CdGeAs2(100)/AlSb(110) by ML-r²SCAN+rVV10 (remark: this method failed a lab check) -> work of separation W_sep 0.92 J/m²